# Neural-network predictions for possibly hypothetical materials

| formula | space group | case | theory | remark | (+1/0) thermodynamic transition level above the valence band edge [eV] |
|---|---|---|---|---|---|
| C3H10N10O2 | #2 | O-site vacancy | ML-DFT-HSE06 | further charges may be stable | 0.6 |